Calculated results with some random noise added

{"compound": "zircon (ZrSiO4)", "system": "V_O defect next to La at a site normally held by Zr", "method": "approximate HSE06", "energy released by the reaction La_Zr(-1) + v_O(0) → La_Zr–v_O(-1) [eV]": -0.05}
{"compound": "silicon", "system": "Bi on Si's site next to interstitial Ni", "method": "approximate HSE06", "binding energy of the neutral pair [eV]": -0.19}
{"compound": "diamond-cubic Ge", "space_group": "Fd-3m", "system": "nearest-neighbour pair of B on the Ge sublattice and the Sb-on-Ge substitution", "method": "approximate HSE06", "binding energy (attraction positive) for B_Ge(-1) + Sb_Ge(+1) → B_Ge–Sb_Ge(0) [eV]": 0.52}
{"compound": "monoclinic HfO2", "system": "La_Hf-W_Hf pair", "method": "approximate HSE06", "defect-pair binding energy for La_Hf(-1) + W_Hf(-1) → La_Hf–W_Hf(-2) [eV]": -0.13}
{"compound": "quartz-type GeO2", "system": "P_Ge-V_Ge pair", "method": "approximate HSE06", "remark": "the host may rearrange around P_Ge–v_Ge(+1); P_Ge–v_Ge can rearrange into a lower defect; v_Ge can rearrange into a lower defect", "Fermi-level-dependent binding energy at mid-gap [eV]": 0.91}
{"compound": "bixbyite Sc2O3", "system": "nearest-neighbour pair of Mg occupying one Sc site and the F_O substitutional defect", "method": "approximate HSE06", "remark": "a level of F_O–Mg_Sc(-2) may be missing", "complex binding energy for total charge -2 [eV]": 0.02}
{"compound": "α-Al2O3", "system": "1NN complex of Ca occupying one Al site with substitutional Ti on the Al site", "method": "approximate HSE06", "stabilization energy of the pair in Ca_Al(-1) + Ti_Al(-1) → Ca_Al–Ti_Al(-2) [eV]": -0.12}
{"compound": "HfSiO4", "space_group": "I41/amd", "system": "vacancy of O next to a vacancy of O", "method": "approximate HSE06", "binding energy for all-neutral constituents [eV]": -0.4}
{"compound": "C", "space_group": "Fd-3m", "system": "Ge on the C sublattice immediately neighbouring B occupying one C site", "method": "approximate HSE06", "binding energy of the neutral pair [eV]": 1.03}
{"compound": "wurtzite AlN", "space_group": "P63mc", "system": "V_N defect in the first coordination shell of Li occupying one Al site", "method": "approximate HSE06", "binding energy for Li_Al(-2) + v_N(+1) → Li_Al–v_N(-1) [eV]": 2.14}
{"compound": "tetragonal SrTiO3", "system": "first-neighbour pair formed by a single Mg atom replacing Ti and one Nb atom in place of a host Ti atom", "method": "approximate HSE06", "remark": "sensitive to the host's soft mode; the perfect host can distort, which the reference lacks; the host may rearrange around Mg_Ti–Nb_Ti(+1); the host may rearrange around Mg_Ti(0)", "complex binding energy for total charge +1 [eV]": -0.09}
{"compound": "wurtzite BeO", "system": "V_O-V_O pair", "method": "approximate HSE06", "binding energy (positive if they attract) (Fermi level at mid-gap) [eV]": -0.04}
{"compound": "rutile SnO2", "system": "1NN complex of an empty O lattice site with a single Sb atom replacing Sn", "method": "approximate HSE06", "defect-pair binding energy for Sb_Sn(+1) + v_O(+2) → Sb_Sn–v_O(+3) [eV]": -1.14}
{"compound": "hexagonal BN", "system": "Si on the B site next to a V_B vacancy", "method": "approximate HSE06", "remark": "v_B can rearrange into a lower defect", "pair binding energy (Si_B(0) + v_B(-2) → Si_B–v_B(-2)) [eV]": 2.83}
{"compound": "α-quartz SiO2", "space_group": "P3221", "system": "C_Si-Sn_Si complex", "method": "approximate HSE06", "fixed-charge binding energy for C_Si(+1) + Sn_Si(0) → C_Si–Sn_Si(+1) [eV]": 0.37}
{"compound": "wurtzite GaN", "system": "complex of calcium at a gallium site and cadmium substituting for gallium", "method": "approximate HSE06", "binding energy (positive if they attract) (Ca_Ga(0) + Cd_Ga(-1) → Ca_Ga–Cd_Ga(-1)) [eV]": 0.43}